Estimated by a model fitted to DFT

When CaCl₂(100) with a TiAl(110) overlayer is calculated with estimated r²SCAN+rVV10 (remark: this method failed a lab check: work of separation), the work of interfacial separation is 0.58 J/m^2.